ML estimates for possibly hypothetical materials (not first-principles results).

Task: estimate the ML-r²SCAN result for orthorhombic Sr₆GaSn₄As₂Pt [Amm2].
Answer: density of states at the Fermi level with spin-orbit coupling 0.274 per eV per atom

Task: estimate the ML-r²SCAN result for tetragonal Ca₂Rh₄SbY₃ [P4̄m2].
Answer: density of states at the Fermi level with spin-orbit coupling 0.429 per eV per atom

Task: estimate the ML-r²SCAN result for tetragonal Ti₂Rh₄Sb₂H [I4/mmm].
Answer: density of states at the Fermi level with spin-orbit coupling 0.65 per eV per atom

Task: estimate the ML-r²SCAN result for Hf3Zn2Ga3 [Cmcm].
Answer: density of states at the Fermi level with spin-orbit coupling 0.365 per eV per atom